Estimates, from a fitted model

Columns: ML-estimated E_g [eV]; ML-estimated Young modulus [GPa]; ML-estimated dielectric constant; ML-estimated Debye characteristic temperature [K]; ML-estimated shear modulus [GPa]
Cs2GeTe2.53S0.47: 1.47 16 8.1 110 6.1
Ag3Br0.42I0.58S: 1.01 31 14.9 140 11.3
In2FeSe0.2S3.8: 1.39 61 13.4 260 22.9
Li0.084Cu0.336Bi2Se3: 0.67 43 59 160 16.9
NaAl(GeSe3)2: 2.52 37 10.0 200 13.9
CaAg2GeSe4 (P3221): 1.53 35 13.3 170 13.4
Cs3Bi0.3Sb1.7Br9: 2.45 18 13.1 130 7.3
Pd0.0882Pb1.6758H2.529I: 1.83 20 17.9 120 7.9
RbGdBaTe3: 2.32 35 12.1 150 14.3
TmGaCuS4: 1.92 78 12.5 290 30.3
Ru0.98Rh0.02S1.92: 1.35 310 16.9 540 130
As0.01Bi2Te1.84S0.16Se: 0.29 49 91 160 19.2
HgGa2S3.6Te0.4: 2.52 57 11.5 230 22.3
BaAsS: 1.48 53 13.9 220 21.4
Rb9B4As7: 1.85 19 8.7 150 7.5
AgAuSe4: 0.67 43 18.3 180 16.9